Surrogate-model predictions for possibly hypothetical materials (not first-principles results).

Formula & Space group & Case & Functional & Remark & Result \\
\hline
Ag$_{2}$Ni$_{3}$Cl$_{8}$ & R$\bar{3}$m & (20$\bar{2}$5) facet & ML-r²SCAN+U & - & surface energy σ 0.30 J/m² \\
LiTiRhGe & F$\bar{4}$3m & point defect v$_\text{Rh}$ & ML-hybrid DFT (HSE06) & further charges may be stable & (0/-) defect level above the top of the valence band 1.09 eV \\
Ti$_{3}$AlC$_{2}$/SiGe(110) contact & - & - & ML-r²SCAN with HSE06 band edges & this method failed a lab check & electron injection barrier 0.56 eV \\
Al$_{x}$In$_{1-x}$P (x = 0.25)/GaP$_{1-x}$Sb$_{x}$ (x = 0.1875) heterojunction, strained to In$_{0.125}$Ga$_{0.875}$P (110) & - & - & ML-HSE06 + SOC & this method failed a lab check & valence band offset ΔE$_{v}$ (positive if lower in GaP$_{0.8125}$Sb$_{0.1875}$) -0.31 eV \\
ScBi$_{3}$S$_{6}$ & P2$_{1}$/m & (100) facet & ML-r²SCAN+rVV10 & - & IP 5.22 eV \\
glassy Si$_{0.43}$Mg$_{0.37}$Ta$_{0.2}$O$_{x}$N$_{y}$ (N/(N+O) = 0.23) & - & - & ML-DFT (r2SCAN) & a learned potential made the glass & formation energy -2.46 eV atom⁻¹ \\
glassy Ge$_{0.58}$Ca$_{0.15}$Zr$_{0.15}$Al$_{0.12}$O$_{x}$N$_{y}$ (N/(N+O) = 0.28) & - & - & ML-r²SCAN with HSE06's shift & a learned potential made the glass; this method failed a lab check & estimated Tauc gap 3.87 eV \\
Li3CaCuN2 & Imma & - & ML-DFT (r2SCAN) & - & shear modulus 44.8 GPa \\
tetragonal TiAl(110)/cubic InAs(110) stack, fit 2 & - & - & ML-r²SCAN+rVV10 & this method failed a lab check & work of separation (WoS) 1.60 J/m² \\
CaAg$_{2}$HfO$_{4}$ & Pbcn & - & ML-DFT (r2SCAN) & - & formation energy -2.32 eV atom⁻¹ \\
CoZn$_{3}$ & P6$_{3}$/mmc & - & ML-PBEsol + SOC & - & bulk resistivity at room temperature 29.7 μΩ cm \\
glassy Zn$_{0.44}$B$_{0.35}$Ga$_{0.21}$O$_{1.28}$ & - & - & ML-DFT (r2SCAN) & a learned potential made the glass & low-frequency dielectric constant 9.2 \\